Compound & Space group & Case & Method & Remark & Result \\
\hline
I4/mmm barium orthoplumbate (001)/R$\bar{3}$m GST124(0001) & - & - & ML-r2SCAN+rVV10 & this method failed a lab check & ideal work of separation 0.35 J/m^2 \\
interface of GaAs$_{0.4375}$Sb$_{0.5625}$ with InAs$_{0.25}$P$_{0.75}$, pseudomorphic on AlP(001) & - & - & ML-HSE06 + SOC & this method failed a lab check & VBM of the first layer relative to the second layer 0.85 eV \\
Rb$_{3}$La$_{2}$NpSe$_{6}$ & #12 & (001) face & ML-r²SCAN & - & surface energy per unit area 0.41 J/m^2 \\
MgO3 & Aea2 & - & ML-r2SCAN+U+rVV10 & - & modulus of rigidity 35.9 GPa \\
interface of indium phosphide with In$_{0.4375}$Al$_{0.5625}$As$_{0.8125}$Sb$_{0.1875}$, pseudomorphic on GaP(001) & - & - & ML-HSE06 + SOC & this method failed a lab check & VBM of the first layer relative to the second layer -0.53 eV \\
C$_{9}$H$_{6}$Hf$_{2}$O$_{5}$ & #147 & - & ML-r2SCAN+rVV10 & - & hole effective mass m$_{h}$* 5.0 m_0 \\
Co$_{4}$Be$_{3}$Si & #229 & - & ML-r²SCAN & - & modulus of rigidity 159 GPa \\
interface of β-Al$_{0.25}$In$_{0.5}$Ga$_{1.25}$O$_{3}$ with β-Al$_{1.5}$In$_{0.25}$Ga$_{0.25}$O$_{3}$, pseudomorphic on β-In$_{0.25}$Ga$_{1.75}$O$_{3}$($\bar{2}$01) & - & - & an ML model of a dielectric-dependent hybrid + SOC & this method failed a lab check & VBM of the first layer relative to the second layer 0.51 eV \\
Ga$_{2}$MoO$_{6}$ & #60 & - & ML-r2SCAN+rVV10 & - & hole effective mass m$_{h}$* 3.16 m_0 \\
Ba$_{4}$Nb$_{2}$InRhO$_{11}$ & #166 & Rh vacancy, in the growth that favours it most & ML-r2SCAN with HSE06 band edges & further charges may be stable & formation energy (E$_{F}$ = E$_{g}$/2) -0.58 eV \\
lanthanum monogermanide on top of In$_{2}$AsP(110) & - & - & ML-r²SCAN & - & areal energy density of the interface -0.58 J/m^2 \\
NiAl(110) on LaB6(111) (calcium hexaboride structure) & - & - & ML-r2SCAN+rVV10 & this method failed a lab check & ideal work of separation 1.83 J/m^2 \\
C5Cs7ClNO4PZn & P21/c & - & ML-r2SCAN+rVV10 & - & K$_{0}$ 20.1 GPa \\
Zr$_{2}$YPt & #38 & - & ML-r²SCAN & - & K$_{0}$ 96 GPa \\
PdSn$_{4}$ on top of boron phosphide (110) & - & - & ML-r2SCAN with HSE06 band edges & this method failed a lab check & Schottky barrier Φ$_{n}$ 1.40 eV \\
Nb$_{3}$C$_{2}$ & #166 & (0001) face & ML-r²SCAN & - & surface energy per unit area 2.55 J/m^2 \\